Machine-learning estimates, not calculations

## polar orthorhombic HfO2, one Sc atom in place of a host Hf atom next to K on the Hf sublattice
ML-predicted HSE06 results
remark: shallow levels aren't counted
(-1/-2) level measured from the valence band maximum: 1.31 eV